A fitted model's guesses for known or invented materials.

When NaNbO3/KSbO3 on GdScO3(001) is calculated with an ML model of a dielectric-dependent hybrid + spin-orbit coupling (remark: this method failed a lab check), the barrier height for holes going from NaNbO<sub>3</sub> to KSbO<sub>3</sub> is 0.33 eV.
We ran an ML model of a dielectric-dependent hybrid + spin-orbit coupling on the K<sub>0.5</sub>Ag<sub>0.5</sub>Ta<sub>0.5</sub>Nb<sub>0.5</sub>O<sub>3</sub>/BaTi<sub>0.75</sub>Hf<sub>0.25</sub>O<sub>3</sub> heterojunction, (001) orientation, at the in-plane lattice constant of NdGaO<sub>3</sub> (remark: this method failed a lab check) and found that its barrier height for holes going from K<sub>0.5</sub>Ag<sub>0.5</sub>Ta<sub>0.5</sub>Nb<sub>0.5</sub>O<sub>3</sub> to BaHf<sub>0.25</sub>Ti<sub>0.75</sub>O<sub>3</sub> is 0.40 eV.
We ran an ML model of a dielectric-dependent hybrid + spin-orbit coupling on the β-In<sub>0.25</sub>Al<sub>0.75</sub>GaO<sub>3</sub>/β-Ga<sub>0.5</sub>Al<sub>1.5</sub>O<sub>3</sub> heterojunction, (001) orientation, at the in-plane lattice constant of β-Ga<sub>2</sub>O<sub>3</sub> (remark: this method failed a lab check) and found that its barrier height for holes going from β-Al<sub>0.75</sub>In<sub>0.25</sub>GaO<sub>3</sub> to β-Al<sub>1.5</sub>Ga<sub>0.5</sub>O<sub>3</sub> is 0.25 eV.
We ran an ML model of a dielectric-dependent hybrid + spin-orbit coupling on the PbZrO<sub>3</sub>/CaHfO<sub>3</sub> heterojunction, (001) orientation, at the in-plane lattice constant of BiScO<sub>3</sub> (remark: this method failed a lab check) and found that its barrier height for holes going from PbZrO<sub>3</sub> to CaHfO<sub>3</sub> is 1.18 eV.
When the KNbO<sub>3</sub>/BaZrO<sub>3</sub> heterojunction, (001) orientation, at the in-plane lattice constant of GdScO<sub>3</sub> is calculated with an ML model of a dielectric-dependent hybrid + spin-orbit coupling (remark: this method failed a lab check), the barrier height for holes going from KNbO<sub>3</sub> to BaZrO<sub>3</sub> is 0.29 eV.
When the SrGe<sub>0.5</sub>Sn<sub>0.5</sub>O<sub>3</sub>/NaSb<sub>0.25</sub>Nb<sub>0.75</sub>O<sub>3</sub> heterojunction, (001) orientation, at the in-plane lattice constant of LSAT is calculated with an ML model of a dielectric-dependent hybrid + spin-orbit coupling (remark: this method failed a lab check), the barrier height for holes going from SrSn<sub>0.5</sub>Ge<sub>0.5</sub>O<sub>3</sub> to NaNb<sub>0.75</sub>Sb<sub>0.25</sub>O<sub>3</sub> is -0.01 eV.
When the β-Ga<sub>0.5</sub>Al<sub>1.5</sub>O<sub>3</sub>/β-Ga<sub>1.25</sub>Al<sub>0.75</sub>O<sub>3</sub> heterojunction, (010) orientation, at the in-plane lattice constant of β-Al<sub>0.5</sub>Ga<sub>1.5</sub>O<sub>3</sub> is calculated with an ML model of a dielectric-dependent hybrid + spin-orbit coupling (remark: this method failed a lab check), the barrier height for holes going from β-Al<sub>1.5</sub>Ga<sub>0.5</sub>O<sub>3</sub> to β-Al<sub>0.75</sub>Ga<sub>1.25</sub>O<sub>3</sub> is -0.16 eV.
We ran an ML model of a dielectric-dependent hybrid + spin-orbit coupling on the BiLu<sub>0.25</sub>Al<sub>0.75</sub>O<sub>3</sub>/KTaO<sub>3</sub> heterojunction, (001) orientation, at the in-plane lattice constant of PbHfO<sub>3</sub> (remark: this method failed a lab check) and found that its barrier height for holes going from BiAl<sub>0.75</sub>Lu<sub>0.25</sub>O<sub>3</sub> to KTaO<sub>3</sub> is 0.38 eV.
When the β-In<sub>0.25</sub>Al<sub>0.75</sub>GaO<sub>3</sub>/β-Ga<sub>1.25</sub>Al<sub>0.75</sub>O<sub>3</sub> heterojunction, (001) orientation, at the in-plane lattice constant of β-Al<sub>0.75</sub>Ga<sub>1.25</sub>O<sub>3</sub> is calculated with an ML model of a dielectric-dependent hybrid + spin-orbit coupling (remark: this method failed a lab check), the barrier height for holes going from β-Al<sub>0.75</sub>In<sub>0.25</sub>GaO<sub>3</sub> to β-Al<sub>0.75</sub>Ga<sub>1.25</sub>O<sub>3</sub> is 0.07 eV.
When the KTaO<sub>3</sub>/LaY<sub>0.5</sub>Al<sub>0.5</sub>O<sub>3</sub> heterojunction, (001) orientation, at the in-plane lattice constant of PbZr<sub>0.25</sub>Ti<sub>0.75</sub>O<sub>3</sub> is calculated with an ML model of a dielectric-dependent hybrid + spin-orbit coupling (remark: this method failed a lab check), the barrier height for holes going from KTaO<sub>3</sub> to LaAl<sub>0.5</sub>Y<sub>0.5</sub>O<sub>3</sub> is -0.02 eV.
We ran an ML model of a dielectric-dependent hybrid + spin-orbit coupling on the β-Ga<sub>1.5</sub>In<sub>0.5</sub>O<sub>3</sub>/β-Ga<sub>1.75</sub>In<sub>0.25</sub>O<sub>3</sub> heterojunction, (−201) orientation, at the in-plane lattice constant of β-Ga<sub>2</sub>O<sub>3</sub> (remark: this method failed a lab check) and found that its barrier height for holes going from β-In<sub>0.5</sub>Ga<sub>1.5</sub>O<sub>3</sub> to β-In<sub>0.25</sub>Ga<sub>1.75</sub>O<sub>3</sub> is 0.18 eV.
We ran an ML model of a dielectric-dependent hybrid + spin-orbit coupling on the β-Ga<sub>2</sub>O<sub>3</sub>/β-Al<sub>0.25</sub>In<sub>0.5</sub>Ga<sub>1.25</sub>O<sub>3</sub> heterojunction, (010) orientation, at the in-plane lattice constant of β-Al<sub>1.5</sub>In<sub>0.25</sub>Ga<sub>0.25</sub>O<sub>3</sub> (remark: this method failed a lab check) and found that its barrier height for holes going from β-Ga<sub>2</sub>O<sub>3</sub> to β-Al<sub>0.25</sub>In<sub>0.5</sub>Ga<sub>1.25</sub>O<sub>3</sub> is -0.21 eV.
We ran an ML model of a dielectric-dependent hybrid + spin-orbit coupling on the PbGeO<sub>3</sub>/NaSbO<sub>3</sub> heterojunction, (001) orientation, at the in-plane lattice constant of LSAT (remark: this method failed a lab check) and found that its barrier height for holes going from PbGeO<sub>3</sub> to NaSbO<sub>3</sub> is 1.81 eV.
When the KSbO<sub>3</sub>/Pb<sub>0.5</sub>Ba<sub>0.5</sub>TiO<sub>3</sub> heterojunction, (001) orientation, at the in-plane lattice constant of PrScO<sub>3</sub> is calculated with an ML model of a dielectric-dependent hybrid + spin-orbit coupling (remark: this method failed a lab check), the barrier height for holes going from KSbO<sub>3</sub> to Ba<sub>0.5</sub>Pb<sub>0.5</sub>TiO<sub>3</sub> is -1.06 eV.
We ran an ML model of a dielectric-dependent hybrid + spin-orbit coupling on the β-Ga<sub>2</sub>O<sub>3</sub>/β-Al<sub>0.75</sub>In<sub>0.5</sub>Ga<sub>0.75</sub>O<sub>3</sub> heterojunction, (001) orientation, at the in-plane lattice constant of β-In<sub>0.25</sub>Ga<sub>1.75</sub>O<sub>3</sub> (remark: this method failed a lab check) and found that its barrier height for holes going from β-Ga<sub>2</sub>O<sub>3</sub> to β-Al<sub>0.75</sub>In<sub>0.5</sub>Ga<sub>0.75</sub>O<sub>3</sub> is -0.02 eV.
When the β-Ga<sub>1.75</sub>In<sub>0.25</sub>O<sub>3</sub>/β-AlGaO<sub>3</sub> heterojunction, (010) orientation, at the in-plane lattice constant of β-AlGaO<sub>3</sub> is calculated with an ML model of a dielectric-dependent hybrid + spin-orbit coupling (remark: this method failed a lab check), the barrier height for holes going from β-In<sub>0.25</sub>Ga<sub>1.75</sub>O<sub>3</sub> to β-AlGaO<sub>3</sub> is 0.03 eV.